# Properties predicted by machine learning (not calculations)

We ran ML-r2SCAN meta-GGA on a neutral Va_Sc center in Sc2Fe3Ge (space group P63/mmc, No. 194) (Sc-rich conditions) and found that its formation energy is 3.22 eV. When AlAsSb (Sb fraction 0.1875)/InAlAs (In fraction 0.875), pseudomorphic on InP(001) is calculated with ML-HSE06+SOC (remark: this method failed a lab check), the Ec(In0.875Al0.125As) - Ec(AlAs0.8125Sb0.1875) is -0.67 eV. When a dilute Hf solute in Cr (space group P63/mmc) is calculated with ML-r2SCAN meta-GGA, the enthalpy of dissolution of the solute from its elemental form is 1.04 eV. We ran ML-r2SCAN meta-GGA on HfPd6As5 (space group Cmmm, No. 65) and found that its formation energy from the elements is -0.42 eV per atom.